Task: estimate the ML-DFT-r2SCAN result for Y5Ag (P4/mmm).
Answer: unscreened plasma frequency 2.54 eV

Q: What does ML-r2SCAN with HSE06 band edges give for a Li-on-Mg substitution in hexagonal MgSN2 (P63/mmc) (in the growth that favours it most) (remark: further charges may be stable)?
A: The formation energy with the Fermi level at midgap is 0.12 eV.

Q: What does ML-r2SCAN+rVV10 with HSE06 band edges give for P4/nmm SnO(001) on Pnnm InS(010)?
A: The Ev(film) - Ev(substrate) is 1.20 eV.

Task: estimate the ML-r2SCAN+U result for the monoclinic KRb2Cr3Co3F18(11-1) surface (C2/m).
Answer: surface energy per unit area 0.57 J/m^2